Estimates for ideal, clean interfaces

Calculations on orthorhombic LaYO3(100) covered by cubic BAs(110) with estimated r²SCAN+rVV10 yield a work of separation of 1.23 J/m².
Calculations on ZnTiO3(0001) (ilmenite type) with an Al3Sc(111) overlayer with estimated r²SCAN+rVV10 (remark: this method failed a lab check: a work of adhesion's change between two substrates) yield a work of separation of 1.28 J/m².
Calculations on tetragonal CaWO4(001) covered by rhombohedral Y2C(10-14) with estimated r²SCAN+rVV10 (remark: this method failed a lab check: work of separation) yield a work of separation of 2.22 J/m².
Calculations on cubic LiF(100) covered by tetragonal Ta2Si(101) with estimated r²SCAN+rVV10 (remark: this method failed a lab check: work of separation) yield a work of separation of 0.46 J/m².
Calculations on orthorhombic LaYO3(001) covered by cubic HoRh(110) with estimated r²SCAN+rVV10 (remark: this method failed a lab check: work of separation) yield a work of separation of 2 J/m².
Calculations on P63/mmc Ti2InN(0001) on Fm-3m GeTe(111) with estimated r²SCAN+rVV10 (remark: this method failed a lab check: work of separation) yield a work of separation of 2.88 J/m².
With estimated r²SCAN+rVV10, we obtain for tetragonal CuPN2(100) covered by cubic Mo(111) (remark: this method failed a lab check: work of separation) a work of separation of 4.16 J/m².
Calculations on rhombohedral CsICl2(01-12) covered by tetragonal MnPt(110) with estimated r²SCAN+rVV10 (remark: this method failed a lab check: work of separation) yield a work of separation of 1.36 J/m².
Calculations on tetragonal TiH2(101) covered by cubic Cu(100) with estimated r²SCAN+rVV10 yield a work of separation of 2.52 J/m².
With estimated r²SCAN+rVV10, we obtain for hexagonal ZrB2(0001) covered by orthorhombic SrRuO3(100) a work of separation of 4 J/m².
Calculations on cubic ScAl3(110) covered by orthorhombic NbB(010) with estimated r²SCAN+rVV10 yield a work of separation of 3.61 J/m².
With estimated r²SCAN+rVV10, we obtain for Pm-3m NiAl(110) on Fm-3m K2SiF6(110) (remark: this method failed a lab check: work of separation) a work of separation of 0.35 J/m².
With estimated r²SCAN+rVV10, we obtain for cubic TaIr3(100) covered by tetragonal MoSi2(001) a work of separation of 5.33 J/m².
With estimated r²SCAN+rVV10, we obtain for hexagonal GdInO3(10-10) covered by orthorhombic SrSn(001) (remark: this method failed a lab check: work of separation) a work of separation of 1.1 J/m².
With estimated r²SCAN+rVV10, we obtain for TiO2-terminated BaTiO3(001) (cubic perovskite type) with a Bi(0001) overlayer (remark: this method failed a lab check: a work of adhesion's change between two substrates) a work of separation of 0.48 J/m².
With estimated r²SCAN+rVV10, we obtain for cubic NdPt2(110) covered by trigonal Co2AlSi2(01-11) a work of separation of 3.09 J/m².
With estimated r²SCAN+rVV10, we obtain for orthorhombic CoAsS(010) covered by cubic ScAl3(110) (remark: this method failed a lab check: work of separation) a work of separation of 2.16 J/m².
With estimated r²SCAN+rVV10, we obtain for TaB(111) (CrB type) with a Ce(001) overlayer (remark: this method has passed no lab check, and failed one on pairs that react) a work of separation of 3.45 J/m².
Calculations on hexagonal NbSe2(0001) covered by hexagonal LaZn5(0001) with estimated r²SCAN+rVV10 yield a work of separation of 1.36 J/m².
Calculations on cubic TaIr3(100) covered by cubic V(110) with estimated r²SCAN+rVV10 yield a work of separation of 6.28 J/m².
With estimated r²SCAN+rVV10, we obtain for C2/m Hf2Te(100) on P63/mmc Co(10-10) a work of separation of 2.78 J/m².
Calculations on P4/mmm FePt(100) on Fd-3m LaPt2(111) with estimated r²SCAN+rVV10 yield a work of separation of 3.32 J/m².
Calculations on Pnma MoGe2(001) on P4/mmm TiAl(101) with estimated r²SCAN+rVV10 yield a work of separation of 3.4 J/m².
With estimated r²SCAN+rVV10, we obtain for orthorhombic MoGe2(001) covered by cubic DyH2(110) a work of separation of 2.12 J/m².